# Output of a DFT surrogate for materials that may not exist (not first-principles results)

## monoclinic Ca2AlGeP (space group P2_1/m), point defect Va_Ge
ML-r2SCAN+rVV10 with HSE06 band edges results
remark: further charges may be stable
transition level above valence band (+1/0): 0.5 eV

## monoclinic Bi2RuO6 (space group C2/m), point defect Va_Bi^0, Bi-rich
ML-r2SCAN results
formation energy: 5.0 eV

## tetragonal CsFeAs (space group P4/nmm)
ML-r2SCAN+rVV10 results
formation energy: -0.3 eV per atom

## orthorhombic Ba4Cd3Ag6Ge3Te12S6 (space group Pmn2_1), (012) surface plane
ML-RPBE results
adsorption energy of O by RPBE: 1.0 eV

## interface between crystalline Tl and amorphous Al2O3, interfacial oxygen 7 nm⁻²
ML-r2SCAN results
remark: a learned potential made the glass; this method failed a lab check
effective work function: 5.1 eV

## monoclinic Ca3Nb3Co4Ag (space group P2_1/m)
ML-r2SCAN results
shear modulus: 32 GPa

## orthorhombic Ba3ErInS6 (space group Ima2)
ML-r2SCAN+rVV10 results
hole mass: 1.4 m_e

## a-Si–Al–Ti–O–N (27.8 at.% Si, 6.9 at.% Al, 3.9 at.% Ti, 36.8 at.% O and 24.6 at.% N)
ML-r2SCAN results
remark: a learned potential made the glass
estimated gap with tail states: 2.0 eV